Estimates from a network trained on simulations for real and hypothetical materials (not simulated directly).

According to ML-r²SCAN, VFe47In16 (space group Fmm2) has a lead of parallel spins over the best other order of 31 meV per magnetic atom. At the ML-r²SCAN+U level, KCr2OsO6 (space group P6_322) shows a magnetisation of 0.008 T.